Estimated by a model fitted to DFT

## monoclinic ZrO2, Hf_{Zr}-As_{O}
ML-HSE results
Eb ((As_{O}–Hf_{Zr})^{•} from As_{O}^{•} + Hf_{Zr}^{×}, positive means attraction): 0.05 eV

## theta-Al2O3, W_{Al}-Ga_{O}
ML-estimated HSE results
remark: shallow levels aren't counted
(0/-) level relative to the valence band maximum: 5.28 eV